Task: estimate the ML-r²SCAN result for a (1 1 1) slab of CuGaGeTi (P4/nmm).
Answer: vacuum work function 4.40 eV